Estimates for ideal, clean interfaces

## hexagonal Yb3Si5(10-11) on a fcc Al(110) substrate
estimated r2SCAN+rVV10 results
ideal work of separation (W_sep): 1.8 J m⁻²

## hexagonal Be(0001) on a hexagonal ZrB2(10-11) substrate
estimated r2SCAN+rVV10 results
ideal work of separation (W_sep): 2.9 J m⁻²

## MoSi2-type TaNi2(001) on a tetragonal TiSb2(101) substrate
estimated r2SCAN+rVV10 results
ideal work of separation (W_sep): 3.1 J m⁻²

## AlB2-type YSi2(11-20) on a cubic NaBr(110) substrate
estimated r2SCAN+rVV10 results
remark: this method failed a lab check: work of separation
ideal work of separation (W_sep): 0.4 J m⁻²

## cubic LaRu2(111) on a tetragonal MoO2(101) substrate
estimated r2SCAN+rVV10 results
ideal work of separation (W_sep): 2.8 J m⁻²

## Imma BaAg2(112) on Fm-3m NdSb(100)
estimated r2SCAN+rVV10 results
ideal work of separation (W_sep): 1 J m⁻²

## cubic ZrIr3(100) on a fcc Al(100) substrate
estimated r2SCAN+rVV10 results
ideal work of separation (W_sep): 6.7 J m⁻²

## tetragonal Sn(100) on a cubic Ag2O(110) substrate
estimated r2SCAN+rVV10 results
remark: this method failed a lab check: work of separation
ideal work of separation (W_sep): 1.8 J m⁻²

## hexagonal Pt2B(0001) on a hexagonal WC(10-10) substrate
estimated r2SCAN+rVV10 results
ideal work of separation (W_sep): 3.6 J m⁻²

## Fm-3m NiSi2(110) on I4/mcm Pt3Ge(112)
estimated r2SCAN+rVV10 results
ideal work of separation (W_sep): 3.4 J m⁻²

## I4/mmm VNi3(112) on Pm-3m ScRh3(110)
estimated r2SCAN+rVV10 results
ideal work of separation (W_sep): 4.5 J m⁻²